Values estimated by a neural network for materials that may not exist

Formula  Symmetry  Case  Method  Remark  Result
triclinic V2SiAgTeO11  P-1  -  ML-HSE06  -  estimated band gap 1.91 eV
elpasolite TbNaCs2Cl6  -  -  ML-r2SCAN+rVV10  4f levels left out  estimated band gap 5.76 eV
monoclinic WCrMnF9  P2_1  -  ML-r2SCAN+U and HSE06  -  ε_s 5.85
amorphous HfO2 with a MnTa overlayer  -  -  ML-r²SCAN  a learned potential made the glass; this method failed a lab check  effective gate work function φ_m,eff 3.82 eV
cubic Nb (niobium)  Im-3m  isolated Ge solute atom  ML-r²SCAN  -  solution energy relative to the elemental solute -1.02 eV
hexagonal AuCu9Gd2  P-6m2  -  ML-r²SCAN  -  resistivity ρ at 300 K 21.6 uOhm cm
Hf0.57Ti0.22P0.21O2.1 glass  -  -  ML-r2SCAN with HSE06's shift  a learned potential made the glass; this method failed a lab check  estimated optical band gap (Tauc) 4.35 eV
GaN(10-10)/TaNi2Ga interface  -  -  ML-r2SCAN with HSE06 band edges  this method failed a lab check  n-type Schottky barrier 0.87 eV